## amorphous Ti53Bi24Zr23 oxide
ML-r²SCAN results
remark: a learned potential made the glass
zero-frequency dielectric constant: 28.9

## amorphous Ni92Ti8 oxide
ML-r²SCAN results
remark: a learned potential made the glass
zero-frequency dielectric constant: 13.6

## amorphous Ti56Ge23Ta21 oxide
ML-r²SCAN results
remark: a learned potential made the glass
zero-frequency dielectric constant: 18.7

## amorphous Mg42Cr35Al23 oxide
ML-r²SCAN results
remark: a learned potential made the glass
zero-frequency dielectric constant: 11.3

## a-Hf–La–B–O (22.1 at.% Hf, 7.1 at.% La, 6.4 at.% B and 64.4 at.% O)
ML-r²SCAN results
remark: a learned potential made the glass
zero-frequency dielectric constant: 17.9

## Y14.9Nb14.6K7.8O62.7 glass
ML-r²SCAN results
remark: a learned potential made the glass
zero-frequency dielectric constant: 17.0

## P15Zr9.9Al7O68 glass
ML-r²SCAN results
remark: a learned potential made the glass
zero-frequency dielectric constant: 8.2

## arsenic-antimony-selenium glass (34 at.% As, 10 at.% Sb and 56 at.% Se)
ML-r²SCAN results
remark: a learned potential made the glass
zero-frequency dielectric constant: 14.2

## Ti18Hf14.1Si3.2O53.1N11.7 glass
ML-r²SCAN results
remark: a learned potential made the glass
zero-frequency dielectric constant: 23.5

## glassy silver-zirconium-arsenic-antimony (64 at.% Ag, 11 at.% Zr, 17 at.% As and 8 at.% Sb)
ML-r²SCAN results
remark: a learned potential made the glass
zero-frequency dielectric constant: 21.3

## silicon-tellurium-selenium glass (33 at.% Si, 15 at.% Te and 52 at.% Se)
ML-r²SCAN results
remark: a learned potential made the glass
zero-frequency dielectric constant: 6.65

## Al30.8Zr4.6Ta2.7O62 glass
ML-r²SCAN results
remark: a learned potential made the glass
zero-frequency dielectric constant: 11.0

## amorphous Sb44Zn30Ga26 oxide
ML-r²SCAN results
remark: a learned potential made the glass
zero-frequency dielectric constant: 13.8

## amorphous Ti45Si38Hf17 oxynitride with 18% N
ML-r²SCAN results
remark: a learned potential made the glass
zero-frequency dielectric constant: 15.0

## Hf25.1Ta7.1O67.8 glass
ML-r²SCAN results
remark: a learned potential made the glass
zero-frequency dielectric constant: 19.3

## Si23B8.6La7.4O42.7N18.3 glass
ML-r²SCAN results
remark: a learned potential made the glass
zero-frequency dielectric constant: 9.0

## Al32.6Sr16.8O20.2N30.3 glass
ML-r²SCAN results
remark: a learned potential made the glass
zero-frequency dielectric constant: 11.8

## SiN0.887 glass (mass density 2.671 g cm⁻³)
ML-r²SCAN results
remark: a learned potential made the glass
zero-frequency dielectric constant: 10.3

## lanthanum-nitrogen glass (66 at.% La and 34 at.% N, mass density 2.618 g cm⁻³)
ML-r²SCAN results
remark: a learned potential made the glass
zero-frequency dielectric constant: 19.2

## In21.2Ge6.8B5.7Te4.2O62.2 glass
ML-r²SCAN results
remark: a learned potential made the glass
zero-frequency dielectric constant: 13.2

## Hf15.4Sn8.8Zn8.1In4.4O63.2 glass
ML-r²SCAN results
remark: a learned potential made the glass
zero-frequency dielectric constant: 16.8

## amorphous C69B26P5 oxide
ML-r²SCAN results
remark: a learned potential made the glass
zero-frequency dielectric constant: 4.46

## amorphous Ti47W35Ba18 oxide
ML-r²SCAN results
remark: a learned potential made the glass
zero-frequency dielectric constant: 16.9

## Lu34Ba7.7B3.6O35.5N19.1 glass
ML-r²SCAN results
remark: a learned potential made the glass
zero-frequency dielectric constant: 16.5